Estimates for ideal, clean interfaces

| Crystal | Theory | Remark | Separation work [J m⁻²] |
|---|---|---|---|
| R-3m PdCoO2(0001) on Pm-3m NdB6(111) | surrogate r2SCAN+rVV10 | - | 4.28 |
| film of SmRh(111) on NbPd3(112) | surrogate r2SCAN+rVV10 | - | 3.41 |
| film of NbC(100) on AlN(10-10) | surrogate r2SCAN+rVV10 | this method failed a lab check: work of separation | 1.66 |
| P-3m1 Sb2Te(0001) on Fm-3m Au(100) | surrogate r2SCAN+rVV10 | - | 1.24 |